Machine-learning estimates, not calculations

estimated r2SCAN gives Mn diffusing interstitially in rhombohedral LiO<sub>3</sub>Ta [R3c, no. 161] (neutral) a migration barrier of 0.77 eV.

ML-r2SCAN gives Ga migration by the interstitial mechanism in Al2O3 [R-3c] (corundum, charge -1) a migration barrier of 1.58 eV.

estimated HSE06 gives the (S<sub>Si</sub>–B<sub>Si</sub>) defect complex in Si a complex binding energy for neutral pair from neutral constituents (energy cost of separating the pair) of 1.4 eV.

surrogate HSE06 predicts that the (W<sub>Ti</sub>–Hf<sub>Ti</sub>) defect complex in rutile O<sub>2</sub>Ti [P4<sub>2</sub>/mnm, no. 136] (remark: shallow levels aren't counted) has a transition level ε(+/0) measured from the VBM of 3.08 eV.

estimated HSE06 gives the (Li<sub>i</sub>–Pt<sub>Si</sub>) defect complex in 3C-CSi [F-43m, no. 216] (remark: shallow levels aren't counted) a transition level ε(+/0) measured from the VBM of 0.6 eV.

ML-estimated r2SCAN predicts that Cr diffusing interstitially in diamond-cubic C [Fd-3m, no. 227] (+1 charge state) has a migration barrier of 1.92 eV.

ML-estimated HSE06 gives the (Cu<sub>i</sub>–Va<sub>Hf</sub>) defect complex in o-HfO<sub>2</sub> [Pca2<sub>1</sub>, no. 29] a complex binding energy for Va<sub>Hf</sub>′ + Cu<sub>i</sub><sup>••</sup> → (Va<sub>Hf</sub>-Cu<sub>i</sub>)<sup>•</sup> (energy cost of separating the pair) of 2.66 eV.

surrogate HSE06 gives the (Ge<sub>Zn</sub>–Ag<sub>Zn</sub>) defect complex in sphalerite (SZn) a complex binding energy for Ag<sub>Zn</sub>′ + Ge<sub>Zn</sub><sup>••</sup> → (Ag<sub>Zn</sub>-Ge<sub>Zn</sub>)<sup>•</sup> (energy cost of separating the pair) of 0.96 eV.

ML-predicted HSE06 gives the (W<sub>Ga</sub>–In<sub>Ga</sub>) defect complex in beta-Ga<sub>2</sub>O<sub>3</sub> a complex binding energy for In<sub>Ga</sub><sup>×</sup> + W<sub>Ga</sub><sup>•••</sup> → (In<sub>Ga</sub>-W<sub>Ga</sub>)<sup>•••</sup> (energy cost of separating the pair) of -0.05 eV.

surrogate HSE06 gives the (Va<sub>Ge</sub>–C<sub>Ge</sub>) defect complex in rutile GeO<sub>2</sub> a complex binding energy for C<sub>Ge</sub><sup>×</sup> + Va<sub>Ge</sub><sup>×</sup> → (C<sub>Ge</sub>-Va<sub>Ge</sub>)<sup>×</sup> (energy cost of separating the pair) of 1.11 eV.

surrogate HSE06 gives the (H<sub>i</sub>–Al<sub>In</sub>) defect complex in InP a complex binding energy for Al<sub>In</sub><sup>×</sup> + H<sub>i</sub><sup>•</sup> → (Al<sub>In</sub>-H<sub>i</sub>)<sup>•</sup> (energy cost of separating the pair) of 0.15 eV.

estimated HSE06 gives the (N<sub>i</sub>–Li<sub>Zn</sub>) defect complex in OZn a complex binding energy for neutral pair from neutral constituents (energy cost of separating the pair) of 2.28 eV.